Estimates, from a fitted model

# ML-estimated forbidden gap [eV]; ML-estimated melting point [K]; ML-estimated polycrystalline bulk modulus [GPa]; ML-estimated volume per atom [Å³]
As3Cd2Ge2P: 0.9 980 70 24
CdSe5Sr2Zn2: 2.4 1400 49 26
H5NdO8Te2: 4.2 790 37 12.2
Bi2O11SeW2: 3.3 1100 59 14.0
I-42m CuSrZr0.2Hf1.8O6: 2.4 2200 160 12.3
As3Cs3O15Rh2Sr3: 2.3 1400 56 16.7
Ti0.92Sn0.08O2: 3.2 1900 200 10.7
Ni0.99Mn0.01O: 3.8 2200 190 9.1
Cl3MoO6Tb3: 3.1 1600 100 15.1
La0.9Y0.1MgB5O10: 7.4 1400 140 9.5
Zn0.96Mg0.04SnP2: 1.6 1200 70 23
AlCoCr4S8: 0.9 1600 90 17.1
AlCoO2: 3.0 2200 200 9.4
K0.46Ba0.54RuO3: 0.16 1500 130 13.3
BiLaMnO5 (P-1, #2): 1.7 1600 120 13.5
InGaSe3: 2.1 1100 36 26